Approximate values: calculated results with some random noise added.

Within the approximate HSE06 approximation, the triple acceptor level (3-/2-) above Ev for Zr on the Y site next to a vacancy on the Y sublattice in bixbyite yttria (remark: at or just beyond a band edge in HSE06) takes the value 5.92 eV.
The transition level (2-/0) above Ev obtained with approximate HSE06 for Al on the Zr site next to Y on the Zr site in ordered Hf0.5Zr0.5O2 (Pc, alloy in an ordered configuration) is about 1.74 eV.
Using approximate HSE06, we find that the double donor level (+/2+) above Ev for S on the O site next to a Cu interstitial in alpha-quartz silica (remark: S_O–Cu_i(+2) is lower with its parts further apart) is about 1.37 eV.
We consider Ge on the Si site next to N on the O site in quartz (silica) (P3221), for which the approximate HSE06 double donor level (+/2+) above Ev is 0.2 eV.
We consider a vacancy on the B sublattice next to a vacancy on the N sublattice in h-boron nitride, for which the approximate PBE0 acceptor level (-/0) above Ev is about 2.41 eV.
Going by approximate HSE06, the transition level (2+/4+) above Ev for As on the Si site next to C on the O site in low quartz (silica) (remark: As_Si–C_O(+4) may not be converged; As_Si–C_O can rearrange into a lower defect; the host may rearrange around As_Si–C_O(+2); the host may rearrange around As_Si–C_O(+4)) should be 0.66 eV.
For a system consisting of a substitutional S impurity next to a substitutional Se impurity in silicon, the approximate r²SCAN double donor level (+/2+) above Ev is 0.2 eV.
For a system consisting of a vacancy of Te next to a vacancy of Te in ZnTe (F-43m) (remark: v_Te–v_Te can rearrange into a lower defect), the approximate HSE06 transition level (2+/4+) above Ev is -0.05 eV.
The approximate HSE06 value of the triple acceptor level (3-/2-) above Ev for a vacancy of Si next to interstitial O in beta-Si3N4 (P63/m) (remark: v_Si–O_i(-2) can rearrange into a lower defect; v_Si–O_i can rearrange into a lower defect) is about 2.8 eV.
